Predictions of a model fitted to DFT for real and hypothetical materials (not simulated directly)

Formula  Space group  Method  Result
hexagonal yttrium iron cobalt sulfide Y<sub>3</sub>FeCoS<sub>7</sub>  P6<sub>3</sub>, #173  ML-r²SCAN and HSE06  clamped-ion dielectric permittivity ε(∞) 7.08
hexagonal niobium molybdenum nitride Nb<sub>4</sub>Mo<sub>9</sub>N<sub>14</sub>  P6<sub>3</sub>/m, #176  ML-DFT (r2SCAN)  estimated VBM–CBM gap 0.00 eV